Properties predicted by machine learning.

| Formula | Symmetry | Case | Method | Remark | Result |
|---|---|---|---|---|---|
| LaN3W | R3m | - | ML-r2SCAN | - | hole mass 0.9 m_e |
| Cr3Sn | Pm-3m | - | ML-r2SCAN | - | mean linear thermal expansion at 300 K 17 ppm/K |
| KSn2(TaO4)3 | R-3 | - | ML-r2SCAN | - | shear modulus 50 GPa |
| NbS3 | P-1 | S-site P | ML-HSE06 | further charges may be stable | transition level above valence band (0/-1) 0.9 eV |
| YNbCo2Sb2 | P-4m2 | - | ML-r2SCAN | - | mean lattice thermal conductivity with one isotope of each element at 300 K by the Boltzmann equation in r2SCAN 12 W/(m K) |
| P-3m1 platinum diselenide (0001)/Fm-3m lithium oxide (111) stack | - | - | ML-r2SCAN+rVV10 | this method failed a lab check | work of separation 0.3 J/m² |
| In2V(116) slab | I4_1/amd | - | ML-r2SCAN | - | surface energy 0.8 J/m2 |
| CGaGeO6 | P2_1/c | - | ML-r2SCAN+rVV10 | - | predicted band gap 2.8 eV |
| amorphous Ta63Si22Al8Zr7 oxide | - | - | ML-r2SCAN+rVV10 | a learned potential made the glass | density 6.0 g/cm³ |
| Cd3Hf4N2Pb | C2/m | - | ML-r2SCAN | - | formation energy -0.8 eV/atom |
| interface of InAsP (6.25% P) with CdMgS (6.25% Cd) on InP(001) | - | - | ML-HSE06 with spin–orbit coupling | this method failed a lab check | hole barrier from the first layer into the second 2.2 eV |
| Ca16O48Sc7W8Zr | P1 | - | ML-r2SCAN+U | - | shear modulus 77 GPa |
| crystalline TaTiC2 on amorphous alumina, interfacial oxygen 7 nm⁻² | - | - | ML-r2SCAN | a learned potential made the glass; this method failed a lab check | effective work function 4.3 eV |
| La35Mg2Sb3 | Cm | - | ML-r2SCAN | - | predicted band gap 0.0 eV |
| Na7O6V | P2_13 | - | ML-r2SCAN | - | hole mass 30 m_e |
| Ag2SiTe4Zn | F222 | - | ML-r2SCAN | - | electronic permittivity by r2SCAN 10 |
| Yb3Ge5/silicon (001) contact, with Y segregated at the interface | - | - | ML-r2SCAN with HSE06 band edges | this method failed a lab check | electron barrier 0.2 eV |
| Cu2GeTe3 | Pm | - | ML-r2SCAN+rVV10 | - | shear modulus 22 GPa |
| Ti2Sn3Ge3O16 | P-1 | - | ML-HSE06, on the structure from r2SCAN | - | electronic permittivity in HSE06 4.2 |
| K3P14Rb3 | Cmc2_1 | - | ML-r2SCAN+rVV10 | - | hole mass 5 m_e |
| Al with Hf in solid solution (600 K) | - | - | ML-r2SCAN | - | free energy of segregation to grain boundaries -0.3 eV |
| AsIn3Sb2SeTl | C2 | - | ML-r2SCAN+rVV10 | - | bulk modulus 40 GPa |
| a-ZrGaOx (Zr:Ga = 91:9) | - | - | ML-r2SCAN+rVV10 | a learned potential made the glass | Young's modulus 139 GPa |
| Nb2P4S13 | P-1 | - | ML-r2SCAN+rVV10 and HSE06 | - | electronic permittivity 5.4 |
| amorphous SiO2/HfO2 with a mixed-oxide dipole layer (75% Sn, 25% Li) | - | - | ML-r2SCAN | a learned potential made the glass; this method failed a lab check; the HfO2 is largely crystalline | threshold shift -0.27 V |
| BaGa2Mg2 | Cmcm | - | ML-r2SCAN | - | predicted band gap 0.0 eV |
| Co2Ni2Cu | R3m | - | ML-r2SCAN | - | formation energy 0.0 eV/atom |
| VMo2NiP4 | P-3m1 | - | ML-r2SCAN | - | formation energy -0.7 eV/atom |
| AcBi3Cl18Sc2 | P-31c | - | ML-r2SCAN | - | shear modulus 6 GPa |
| Pt | - | Zr at infinite dilution | ML-r2SCAN | - | heat of solution from its element -4.4 eV |
| MgNiO6Pr2 | P31c | T = 300 K | ML-r2SCAN | - | isotopically pure lattice thermal conductivity 4 W/(m K) |
| GaSe3Si | C2/m | Se-site F | ML-HSE06 | further charges may be stable | transition level above valence band (+1/0) 1.2 eV |